ML-r²SCAN+rVV10 with HSE06 band edges gives TiH2 (101) deposited on BiOCl (001) (remark: this method failed a lab check) an n-type SBH of -0.5 eV.

ML-r²SCAN+rVV10 with HSE06 band edges gives Fddd TiSi2(111) on Fd-3m La2Hf2O7(110) (remark: this method failed a lab check) an n-type SBH of 2.1 eV.

ML-r²SCAN+rVV10 with HSE06 band edges predicts that YMg (110) deposited on Sr2TiO4 (001) (remark: this method failed a lab check) has an n-type SBH of -0.1 eV.

ML-r²SCAN+rVV10 with HSE06 band edges predicts that VTc (110) deposited on SiB3 (110) (remark: this method failed a lab check) has an n-type SBH of 0.9 eV.

ML-r²SCAN+rVV10 with HSE06 band edges predicts that Hf2Si (001) deposited on CaHBr (001) (remark: this method failed a lab check) has an n-type SBH of 0.8 eV.

ML-r²SCAN+rVV10 with HSE06 band edges predicts that I4/mmm WSi2(110) on P-3m1 ZrSe2(0001) (remark: this method failed a lab check) has an n-type SBH of 0.2 eV.

ML-r²SCAN+rVV10 with HSE06 band edges predicts that NbSe2 (0001) deposited on AlP (110) (remark: this method failed a lab check) has an n-type SBH of 1.1 eV.

ML-r²SCAN+rVV10 with HSE06 band edges predicts that Mo3B2 (110) deposited on Li2Se (110) (remark: this method failed a lab check) has an n-type SBH of 1.0 eV.

ML-r²SCAN+rVV10 with HSE06 band edges predicts that TiRu (110) deposited on AgAlSe2 (101) (remark: this method failed a lab check) has an n-type SBH of 0.7 eV.

ML-r²SCAN+rVV10 with HSE06 band edges gives NbPd3 (112) deposited on Gd3GaO6 (110) (remark: this method failed a lab check; 4f levels left out) an n-type SBH of 2.0 eV.

ML-r²SCAN+rVV10 with HSE06 band edges gives Cu (100) deposited on CoF2 (101) (remark: this method failed a lab check) an n-type SBH of 2.5 eV.

ML-r²SCAN+rVV10 with HSE06 band edges predicts that TaNi2 (110) deposited on InAs (110) (remark: this method failed a lab check) has an n-type SBH of -0.5 eV.

ML-r²SCAN+rVV10 with HSE06 band edges predicts that RuAl (110) deposited on Lu2Sn2O7 (110) (remark: this method failed a lab check) has an n-type SBH of 1.2 eV.

ML-r²SCAN+rVV10 with HSE06 band edges predicts that P63/mmc AuSn(10-11) on R-3m B6As(10-11) (remark: this method failed a lab check) has an n-type SBH of 1.8 eV.

ML-r²SCAN+rVV10 with HSE06 band edges gives Pnma Ni2Si(100) on P-3m1 La2O2S(01-11) (remark: this method failed a lab check) an n-type SBH of 1.5 eV.

ML-r²SCAN+rVV10 with HSE06 band edges predicts that C2/m Hf2Te(100) on Fm-3m KCl(100) (remark: this method failed a lab check) has an n-type SBH of 1.5 eV.

ML-r²SCAN+rVV10 with HSE06 band edges predicts that NbP (001) deposited on CuCrO2 (1-102), lattice match 2 (remark: this method failed a lab check) has an n-type SBH of 1.6 eV.

ML-r²SCAN+rVV10 with HSE06 band edges predicts that Y2BiO2 (101) deposited on CaGa4O7 (100) (remark: this method failed a lab check) has an n-type SBH of 0.7 eV.

ML-r²SCAN+rVV10 with HSE06 band edges predicts that MoP (10-10) deposited on AlF3 (0001) (remark: this method failed a lab check) has an n-type SBH of 3.8 eV.

ML-r²SCAN+rVV10 with HSE06 band edges predicts that P6/mmm YSi2(10-10) on I41/amd LuVO4(110) (remark: this method failed a lab check) has an n-type SBH of 0.4 eV.

ML-r²SCAN+rVV10 with HSE06 band edges predicts that Ag3Sn (100) deposited on YVO4 (100) (remark: this method failed a lab check) has an n-type SBH of 0.4 eV.

ML-r²SCAN+rVV10 with HSE06 band edges predicts that IrSi (101) deposited on MgNb2O6 (010) (remark: this method failed a lab check) has an n-type SBH of 1.1 eV.

ML-r²SCAN+rVV10 with HSE06 band edges gives Pm-3m TmMg(110) on R-3m KSmO2(0001) (remark: this method failed a lab check; 4f levels left out) an n-type SBH of 4.5 eV.

ML-r²SCAN+rVV10 with HSE06 band edges predicts that LaRu2 (111) deposited on RbIO3 (11-20) (remark: this method failed a lab check) has an n-type SBH of 1.0 eV.

ML-r²SCAN+rVV10 with HSE06 band edges gives MoP (10-10) deposited on XeF2 (101) (remark: this method failed a lab check) an n-type SBH of 1.1 eV.

ML-r²SCAN+rVV10 with HSE06 band edges gives Cmcm Hf3AlN(001) on P4/nmm LaOCl(001) (remark: this method failed a lab check) an n-type SBH of 1.0 eV.

ML-r²SCAN+rVV10 with HSE06 band edges gives I4/mcm Ta2Si(112) on F-43m BN(110) (remark: this method failed a lab check) an n-type SBH of 2.9 eV.

ML-r²SCAN+rVV10 with HSE06 band edges predicts that Tb (0001) deposited on FeSi (100) (remark: this method failed a lab check; 4f levels left out) has an n-type SBH of 0.9 eV.

ML-r²SCAN+rVV10 with HSE06 band edges predicts that Pt2Si (112) deposited on Al4C3 (0001) (remark: this method failed a lab check) has an n-type SBH of 1.1 eV.

ML-r²SCAN+rVV10 with HSE06 band edges predicts that Pd3S (110) deposited on K2Te (110) (remark: this method failed a lab check) has an n-type SBH of 1.2 eV.

ML-r²SCAN+rVV10 with HSE06 band edges gives Be (0001) deposited on CuAlS2 (103) (remark: this method failed a lab check) an n-type SBH of 1.7 eV.

ML-r²SCAN+rVV10 with HSE06 band edges gives ZrTe (10-10) deposited on Na2S (110), lattice match 2 (remark: this method failed a lab check) an n-type SBH of 1.9 eV.